To the reader: each result here is what a machine-learned model estimates the named functional would give, not a calculation or measurement. Some random noise has been added.

If ML-HSE06 is used for interstitial O trapped by the dopant-decorated vacancy C4V in germanium, the resulting incremental binding energy (separate cluster and interstitial minus the combined complex, all neutral) is 1.70 eV.
In ML-r2SCAN, the dopant segregation energy (best interface site relative to the semiconductor interior, negative if the interface is preferred) associated with Be on the Si sublattice at the junction of Sc and Si(001) (remark: an idealized interface) is about -2.2 eV.
With the ML-HSE06 functional, the binding energy (neutral pair relative to its separate neutral parts, positive if bound) for a defect pair in silicon with Ti on a host lattice site next to one Na atom in place of a host Si atom works out to about 2.10 eV.
The energy of segregation (dopant at the optimal interface site minus dopant in the semiconductor) that ML-r2SCAN assigns to substitutional Se on the Si site at the boundary between SiGe(110) and a film of Sn (remark: an idealized interface) is about -2.5 eV.
Our ML-r2SCAN estimate of the bulk-to-interface segregation energy for an extra Al atom between lattice sites at the interface of Lu3Si5 on Ge(110) (remark: an idealized interface) is about -2.5 eV.
The association energy (energy released on pairing, with all species neutral) for the H-on-As substitution next to one Te atom in place of a host As atom in zinc-blende AlAs, according to ML-HSE06, is 1.9 eV.
